Every entry in this file is a machine-learned estimate of what the listed functional would return, not a calculated or measured result. Some random noise has been added.

The entry for an overlayer of RuAl(110) on CrB-type NbB(111) with a sheet density of 1.1e15 sulfur atoms per cm² at the buried interface (remark: not checked against measurements) records the ML-DFT-r2SCAN relaxed interfacial work of separation as 1.15 J/m2.
If ML-DFT-r2SCAN is used for a layer of K(110) on a substrate of B-terminated CuAl2-type Ta2B(001) with titanium at a dose of 1.0e15 cm^-2 sandwiched between them (remark: not checked against measurements), the resulting work of separation (relaxed separated slabs minus the joined interface, per unit area, with the impurity on its preferred side) is 0.75 J/m2.
Q: What is the ML-DFT-r2SCAN relaxed work of adhesion for the TiN(001)/C40-type TaSi2(10-11) interface after the addition of carbon at a dose of 1.2e15 cm^-2 (remark: not checked against measurements)? A: 0.50 J/m2.
For NiAl(110) bonded to aluminium diboride-type YB2(10-11) with 8.4e14 nitrogen atoms per square centimetre in between (remark: not checked against measurements), the ML-DFT-r2SCAN relaxed work of adhesion is 1.5 J/m2.
The entry for an interface holding boron at a dose of 3.9e14 cm^-2 between Co(0001) and rock salt-type BaO(001) (remark: this method failed a lab check: a work of adhesion's change between two substrates) records the ML-r2SCAN+rVV10 film-substrate work of separation (including relaxation, with the impurity remaining on the surface where it is more stable) as about 2.9 J/m2.
For the relaxed interfacial work of separation of In(101) on C49-type ZrSi2(001) with 1.27 ML of chlorine trapped beneath the film (remark: this method has passed no lab check, and failed one on pairs that react), ML-r2SCAN+rVV10 yields about 0.9 J/m2.
Within ML-r2SCAN+rVV10, the relaxed work of separation (cost per unit area of detaching the film, with the impurity on the more favourable face) for the CuAu(101)/HfO2(101) (tetragonal zirconia type) boundary decorated with fluorine at 0.57 monolayer coverage (remark: this method failed a lab check: a work of adhesion's change between two substrates) comes to 1.8 J/m2.
The value we adopt for the ML-DFT-r2SCAN work of adhesion (energy per area to part the interface into relaxed surfaces, leaving the impurity where the energy is lower) of the Mg(0001)/Ti-terminated 211 MAX-type Ti2AlN(0001) interface with boron at a coverage of 2/3 ML (remark: not checked against measurements) is about 2.7 J/m2.
ML-r2SCAN+rVV10 work of separation (relaxed separated slabs minus the joined interface, per unit area, with the impurity on its preferred side) for the Ir(111)/GeO2(0001) (quartz type) interface with an amount of oxygen equivalent to 3/4 ML (remark: this method failed a lab check: a work of adhesion's change between two substrates): 0.35 J/m2.
The entry for Cu(001) deposited over 11.4 boron atoms per square nanometre on Ta-terminated aluminium diboride-type TaB2(0001) (remark: not checked against measurements) records the ML-DFT-r2SCAN relaxed separation work as 3.70 J/m2.
When the Nb(110)/HfO2(101) (tetragonal zirconia type) junction incorporating an amount of oxygen equivalent to 0.67 ML (remark: this method failed a lab check: a work of adhesion's change between two substrates) is treated with ML-r2SCAN+rVV10, the relaxed film-substrate work of separation is 1.39 J/m2.
We consider an overlayer of Pd(001) on TaN-terminated TaN(10-11) (tungsten carbide type) with oxygen at an areal density of 3.3 nm^-2 at the buried interface (remark: this method has passed no lab check, and failed one on pairs that react), for which the ML-r2SCAN+rVV10 separation energy per unit area (after relaxation, impurity kept on the side that minimizes the energy) is 2.10 J/m2.
With exchange and correlation described by ML-DFT-r2SCAN, the relaxed work of separation (cost per unit area of detaching the film, with the impurity on the more favourable face) for Ir(111) on ilmenite-type ZnTiO3(0001) with 6.8 oxygen atoms per square nanometre between them (remark: not checked against measurements) is 0.12 J/m2.
